BiMgSr2Sb (space group Cmc2_1), temperature: 300 K
functional: ML-r2SCAN+rVV10
frequency below which phonons contribute 90% of κL: 81 cm-1

Sc3LaS6 (space group P2_1/m), temperature: 300 K
functional: ML-r2SCAN
frequency below which phonons contribute 90% of κL: 163 cm-1